Values estimated by a neural network (not simulated directly):

crystal; symmetry; case; functional; ionization potential (IP) [eV]
monoclinic Rb2AuPO4; No. 9; (3 1 2) surface; ML-r2SCAN meta-GGA; 4.31
cubic MgS (magnesium sulfide); No. 225; (3 1 1) surface; ML-r2SCAN meta-GGA; 5.79
orthorhombic NaTaN2; No. 33; (1 1 0) surface; ML-r2SCAN meta-GGA; 3.59
triclinic Ca6Pt3RhO12; No. 2; (1 0 -1) surface; ML-r2SCAN meta-GGA; 3.11
C15H19NO2; P-1; (010) surface; ML-r2SCAN meta-GGA; 5.03
zincblende yttrium nitride; -; (1 1 0) surface; ML-r2SCAN+rVV10; 3.10
rhombohedral ordered Cd0.5Hg0.5Te; No. 160; (11-20) surface; ML-r2SCAN+rVV10; 5.30
Na4Zn7Sn6Sb10; R3c; (11-23) surface; ML-r2SCAN meta-GGA; 4.23
orthorhombic LaTiNbO6; No. 19; (0 0 1) surface; ML-r2SCAN meta-GGA; 6.97
orthorhombic BaSr3Sc8O16; No. 61; (1 1 1) surface; ML-r2SCAN meta-GGA; 4.89
orthorhombic Zn2SbI; No. 62; (1 0 1) surface; ML-r2SCAN meta-GGA; 5.20
orthorhombic YCu3Sc2S6; No. 62; (0 0 1) surface; ML-r2SCAN+rVV10; 5.66
tetragonal CoO (cobalt(II) oxide); No. 129; (0 0 1) surface; ML-r2SCAN+rVV10; 4.37
ZnS; Pnma; (010) surface; ML-r2SCAN+D4; 6.30
MgScZrN3; P3m1; (11-22) surface; ML-r2SCAN meta-GGA; 4.10
tetragonal CrB2O6; No. 121; (1 0 1) surface; ML-r2SCAN+rVV10; 8.38
orthorhombic CsAgCdS2; No. 66; (0 0 1) surface; ML-r2SCAN+rVV10; 3.43
monoclinic Sc2Si2O7 (scandium disilicate); No. 11; (1 1 2) surface; ML-r2SCAN meta-GGA; 7.30
orthorhombic Na2SiSe3; No. 36; (0 1 0) surface; ML-r2SCAN meta-GGA; 5.01
cubic Sr3LaAsSe3; No. 217; (1 0 0) surface; ML-r2SCAN+rVV10; 4.06
trigonal Gd2O2Se (gadolinium oxyselenide); No. 164; (01-12) surface; ML-r2SCAN+rVV10; 4.96
rhombohedral AlCr(BO3)2; No. 148; (10-14) surface; ML-r2SCAN meta-GGA; 6.79
Zn5O4S; I-4; (121) surface; ML-r2SCAN meta-GGA; 6.17
tetragonal HBaAl3N4; No. 88; (1 0 0) surface; ML-r2SCAN+rVV10; 2.59
RbAgSc2Te4; Cmcm; (010) surface; ML-r2SCAN meta-GGA; 2.59
Sr2PbO4; Pbam; (111) surface; ML-r2SCAN+rVV10; 4.64
tetragonal YBiCu2O2S2; No. 99; (1 0 0) surface; ML-r2SCAN meta-GGA; 4.04
ZnIn2GeP4; I-42m; (001) surface; ML-r2SCAN meta-GGA; 5.07
tetragonal Na2GaScTe4; No. 121; (1 1 0) surface; ML-r2SCAN+rVV10; 4.38
orthorhombic Ti3MoN6; No. 36; (1 1 0) surface; ML-r2SCAN meta-GGA; 5.97
Sc2Pd2O7; P43212; (001) surface; ML-r2SCAN+rVV10; 5.94
triclinic Al5In3Ga2N10; No. 2; (0 0 1) surface; ML-r2SCAN meta-GGA; 5.33